# Predictions of a model fitted to DFT for materials that may not exist (not simulated directly)

## Si$_{16}$Ge$_{8}$Te$_{35}$O$_{5}$ (space group #2), Mg$_{Ge}$
ML-r2SCAN+rVV10 with HSE06 band edges results
remark: further charges may be stable
acceptor ionization energy (0/-): 1.25 eV

## CaGa$_{2}$O$_{4}$ (space group #14), F$_{O}$
ML-HSE06 results
remark: further charges may be stable
acceptor ionization energy (0/-): 4.11 eV

## Lu$_{2}$MoO$_{6}$ (space group #19), v$_{O}$
ML-HSE06 results
remark: further charges may be stable
acceptor ionization energy (0/-): 3.96 eV

## BaY$_{2}$O$_{4}$ (space group #62), K$_{Ba}$
ML-r2SCAN with HSE06 band edges results
remark: further charges may be stable
acceptor ionization energy (0/-): 0.87 eV

## CoScO3 (space group Ibca), C on O's site
ML-r2SCAN with HSE06 band edges results
remark: further charges may be stable
acceptor ionization energy (0/-): 2.37 eV

## HgPbP$_{14}$ (space group #62), Si$_{P}$
ML-r2SCAN with HSE06 band edges results
remark: further charges may be stable
acceptor ionization energy (0/-): 0.71 eV

## LaS2 (space group Pnma), Se on S's site
ML-r2SCAN with HSE06 band edges results
remark: further charges may be stable
acceptor ionization energy (0/-): 1.50 eV

## Ca(N$_{3}$)$_{2}$ (space group #70), P$_{N}$
ML-r2SCAN with HSE06 band edges results
remark: further charges may be stable
acceptor ionization energy (0/-): 3.14 eV